compound	functional	remark	predicted Tauc bandgap E_g [eV]
amorphous Ge12S69Se19	ML-r2SCAN with HSE06's shift	a learned potential made the glass; this method failed a lab check	2.18